A machine-learned model estimated all of the following values to approximate the stated functional; they are not calculations or measurements. Some random noise has been added.

Note that the estimated hybrid DFT (HSE06) overall cluster binding energy (all species neutral, positive when more stable than the fully separated parts) for the C3BiV cluster in α-Ge is 2.4 eV.
Modelling Sc on the Si site paired with the Mn interstitial in zincblende SiGe (F-43m, an ordered alloy) with estimated hybrid DFT (HSE06), one finds that the association energy (> 0 is attractive) for neutral defects is 1.2 eV.
Estimated hybrid DFT (HSE06) predicts the binding energy (positive if they attract) (between neutral defects) for the Zn_Ge–Pd_i complex in zinc-blende SiGe (F-43m, No. 216, an ordered alloy) to be 1.5 eV.
The predicted binding energy (positive if they attract) (between neutral defects) for the In_Si–Li_Si complex in Si (silicon), using estimated hybrid DFT (HSE06), is 1.7 eV.
The binding energy (> 0 is attractive) for neutral pair from neutral constituents for a defect pair of Co in an interstitial position and O in an interstitial position (Coᵢ–Oᵢ) in diamond cubic silicon, according to estimated hybrid DFT (HSE06), is 0.4 eV.
